Surrogate-model predictions

1. calcium sulfide (100)/sodium lutetium sulfide (10-14): ML-predicted r2SCAN+rVV10 separation work 1.2 J/m2
2. Fd-3m PrMg2(111) on Fm-3m Cu(100): ML-predicted r2SCAN+rVV10 separation work 2.4 J/m2
3. Fm-3m NbN(100) on P-3m1 SiTe2(01-11): ML-predicted r2SCAN+rVV10 separation work 1.5 J/m2
4. YNi2(111)/yttrium orthoaluminate (110): ML-predicted r2SCAN+rVV10 (remark: this method failed a lab check: work of separation) separation work 2.6 J/m2
5. magnesium antimonate (100)/lead chlorofluoride (001): ML-predicted r2SCAN+rVV10 separation work 0.3 J/m2
6. beryllium(0001) bonded to C-ended Ti3AlC(001) (antiperovskite structure): ML-predicted r2SCAN+rVV10 (remark: this method has passed no lab check, and failed one on pairs that react) ideal work of separation (W_sep) 3 J/m2
7. P6/mmm ScB2(11-20) on P4/nmm CaHCl(001): ML-predicted r2SCAN+rVV10 (remark: this method failed a lab check: work of separation) separation work 0.4 J/m2
8. aluminum(111)/germanium(100): ML-predicted r2SCAN+rVV10 (remark: this method failed a lab check: work of separation) separation work 1.6 J/m2
9. Fd-3m LuRh2(110) on Pa-3 MgTe2(110): ML-predicted r2SCAN+rVV10 (remark: this method failed a lab check: work of separation) separation work 2.4 J/m2
10. Ibam SiS2(010) on Pnma Sb2Se3(100): ML-predicted r2SCAN+rVV10 separation work 0.2 J/m2
11. palladium(100)/HfW2(111): ML-predicted r2SCAN+rVV10 separation work 5.7 J/m2
12. aluminum nitride (10-10)/scandium aluminate (110): ML-predicted r2SCAN+rVV10 separation work 2.8 J/m2
13. tin diselenide (0001)/gallium arsenide (111)A: ML-predicted r2SCAN+rVV10 separation work 0.8 J/m2
14. iron rhodium (100)/NdMg2(100): ML-predicted r2SCAN+rVV10 separation work 3.1 J/m2
15. ZrRu(110)/diniobium carbide (100): ML-predicted r2SCAN+rVV10 separation work 3.4 J/m2
16. Cmcm CaTi2O4(001) on R-3m NiCl2(0001): ML-predicted r2SCAN+rVV10 (remark: this method failed a lab check: work of separation) separation work 0.8 J/m2
17. Ru(0001) on VSi2(11−21) (C40 structure): ML-predicted r2SCAN+rVV10 (remark: this method has passed no lab check, and failed one on pairs that react) ideal work of separation (W_sep) 4.8 J/m2
18. Pm-3m CuAu3(100) on P63/mmc InSe(0001): ML-predicted r2SCAN+rVV10 (remark: this method failed a lab check: work of separation) separation work 0.8 J/m2
19. copper diselenide (010)/copper gallium sulfide (110): ML-predicted r2SCAN+rVV10 (remark: this method failed a lab check: work of separation) separation work 1 J/m2
20. trimolybdenum silicide (110)/technetium(0001): ML-predicted r2SCAN+rVV10 separation work 5.1 J/m2
21. ZrNi3(0001)/RbLaSe2(0001): ML-predicted r2SCAN+rVV10 (remark: this method failed a lab check: work of separation) separation work 0.4 J/m2
22. SrMg2N2(0001)/indium monosulfide (101): ML-predicted r2SCAN+rVV10 separation work 1.2 J/m2
23. I4/mcm Hf2Si(101) on Immm Ti3B4(001): ML-predicted r2SCAN+rVV10 separation work 3.4 J/m2
24. BaAg5(10-10)/titanium diantimonide (110): ML-predicted r2SCAN+rVV10 separation work 1.8 J/m2
25. titanium nitride (100)/manganese selenide (100): ML-predicted r2SCAN+rVV10 (remark: this method failed a lab check: work of separation) separation work 1.1 J/m2
26. P4/mmm FePt(001) on Fm-3m NbN(100): ML-predicted r2SCAN+rVV10 separation work 2.9 J/m2
27. bismuth(0001)/Co2MnGe(110): ML-predicted r2SCAN+rVV10 separation work 1.3 J/m2
28. Zr2Se(010)/Cu2MgSiS4(010): ML-predicted r2SCAN+rVV10 (remark: this method failed a lab check: work of separation) separation work 1.6 J/m2
29. AuZn(110)/hafnium triselenide (10-1): ML-predicted r2SCAN+rVV10 (remark: this method failed a lab check: work of separation) separation work 0.9 J/m2
30. zirconium disulfide (0001)/cubic carbon(110): ML-predicted r2SCAN+rVV10 separation work 0.3 J/m2
31. ruthenium aluminide (100)/LaPt2(100): ML-predicted r2SCAN+rVV10 separation work 3.6 J/m2
32. YGa2(11-20)/platinum silicide (101): ML-predicted r2SCAN+rVV10 separation work 2.7 J/m2